Output of a DFT surrogate for real and hypothetical materials (not first-principles results)

- a-N0.69Si0.31 (2.685 g/cm3): ML-r²SCAN+rVV10 (remark: a learned potential made the glass) elastic modulus 276 GPa
- amorphous Al47P43Ca10 oxide: ML-r²SCAN+rVV10 (remark: a learned potential made the glass) elastic modulus 74 GPa